Estimates for ideal, clean interfaces

ML-estimated r2SCAN+rVV10 gives Ti₃Al(0001) on top of PrB₆(111) a work of separation of 3.9 J/m².
ML-estimated r2SCAN+rVV10 predicts that Zr₅Te₆(112̄0) on top of Au(110) has a work of separation of 2 J/m².
ML-estimated r2SCAN+rVV10 predicts that TiRe(110) on top of TaN(101̄0) (P6̄m2) has a work of separation of 4 J/m².
ML-estimated r2SCAN+rVV10 predicts that Imma BaAg2(011) on Pmmn RuB2(100) has a work of separation of 1.9 J/m².